monolayer HfSe2 on TiSe2 was studied in ML-r²SCAN+rVV10 with HSE06 band edges (remark: this method failed a lab check), where its n-type barrier height equals 0.66 eV. monolayer TiS3 on NbSe2 was studied in ML-r²SCAN+rVV10 with HSE06 band edges (remark: this method failed a lab check), where its n-type barrier height equals 0.85 eV.